Surrogate-model predictions

Formula; Space group; System; Theory; Remark; Result
diamond cubic Si; Fd-3m; Li_i interstitial beside interstitial H; ML-predicted HSE06; shallow levels aren't counted; transition level above valence band (+2/0) 0.09 eV
monoclinic HfO2; -; F atom at an interstitial site beside Re at a Hf site; ML-HSE06; -; energy released by the reaction Re_Hf(+3) + F_i(-1) → Re_Hf–F_i(+2) 0.83 eV
α-Al2O3; -; O_Al-Y_Al pair; ML-HSE06; -; binding energy associated with O_Al(-3) + Y_Al(0) → O_Al–Y_Al(-3) 1.2 eV
rutile GeO2; -; C at a site normally held by O and I substituting for O on neighbouring sites; ML-HSE06; shallow levels aren't counted; transition level above valence band (+5/+3) 0.94 eV
bulk 2H-MoS2; -; La_Mo-Zr_Mo pair; ML-HSE06; -; fixed-charge binding energy for La_Mo(0) + Zr_Mo(-2) → La_Mo–Zr_Mo(-2) 0.3 eV
wurtzite AlN; -; interstitial lithium beside substitutional gallium on the nitrogen sublattice; estimated HSE06; -; binding energy associated with Ga_N(-2) + Li_i(+1) → Ga_N–Li_i(-1) 1.8 eV
α-quartz SiO2; -; interstitial Br atoms in the -1 charge state; ML-r2SCAN; -; diffusion barrier 0.25 eV
wurtzite ZnO; -; Al on Zn's site next to N on O's site; surrogate HSE06; shallow levels aren't counted; position of the +1/0 level above the VBM 0.57 eV
rutile TiO2; P42/mnm; first-neighbour pair formed by one Ga atom in place of a host Ti atom and a single P atom replacing Ti; ML-HSE06; shallow levels aren't counted; thermodynamic charge transition level (0/-2) from the valence band 3.1 eV
hafnon, HfSiO4; -; nearest-neighbor pair of W substituting for Hf and a La_Hf substitution; ML-HSE06; -; charge-neutral pair binding energy 3.53 eV
bixbyite Sc2O3; -; first-neighbour pair formed by one Cu atom in an interstitial position and the Li-on-Sc substitution; estimated HSE06; -; energy gain upon Li_Sc(-2) + Cu_i(+1) → Li_Sc–Cu_i(-1) 1.34 eV
InGaZnO4; P2/m; Ta on the Zn sublattice as a nearest neighbour of Sb occupying one In site, an ordered alloy; estimated HSE06; shallow levels aren't counted; CBM-referenced depth of ε(+3/+2) 0.06 eV
β-SiC; -; P_Si-Se_Si complex; ML-estimated HSE06; shallow levels aren't counted; +1/0 level relative to the VBM 2.21 eV
rock-salt MgO; -; nearest-neighbour configuration of an empty Mg lattice site and an empty Mg lattice site; ML-estimated HSE06; -; pair binding energy for a Fermi level at mid-gap -1.57 eV
rhombohedral LaAlO3; -; complex of a N atom occupying an O site and Y substituting for Al; surrogate HSE06; shallow levels aren't counted; transition level above valence band (+3/+1) 1.32 eV
β-Ga2O3; -; complex of a Fe_Ga substitution and a Na_Ga substitution; ML-estimated HSE06; -; binding energy (positive if they attract) (Fe_Ga(0) + Na_Ga(-2) → Fe_Ga–Na_Ga(-2)) 0.08 eV
beta-Si3N4; -; first-neighbour pair formed by substitutional Te on the N site and Ta at a site normally held by Si; surrogate HSE06; -; neutral-state association energy 2.26 eV
zinc-blende GaAs; -; Sb on Ga's site next to Si on Ga's site; ML-HSE06; shallow levels aren't counted; (+2/+1) level measured from the valence band maximum 1.24 eV
hexagonal BN; -; Ga_B-Ga_N pair; estimated HSE06; shallow levels aren't counted; +2/+1 level below the conduction band minimum 4.39 eV
monoclinic ZrO2; -; complex of one F atom in place of a host O atom and the Ba_Zr substitutional defect at nearest-neighbour separation; surrogate HSE06; shallow levels aren't counted; transition level below conduction band (+2/+1) 4.7 eV
wurtzite GaN; P63mc; K interstitial directly beside an extra Ni atom between lattice sites; ML-estimated HSE06; shallow levels aren't counted; thermodynamic charge transition level (+3/+2) from the valence band 0.37 eV
zinc-blende Si0.5Ge0.5; -; N-for-Ge substitution adjacent to a vanadium-for-Si substitution, chemically ordered alloy; ML-predicted HSE06; shallow levels aren't counted; E_CBM - E(0/−) 0.33 eV
GaSb; -; Zr_Ga-V_Ga pair carrying total charge +2, zinc-blende; ML-r2SCAN; -; migration barrier 1.86 eV
Ge; -; O in interstitial configuration in charge state -2, diamond-cubic; ML-predicted HSE06; -; migration barrier 1.37 eV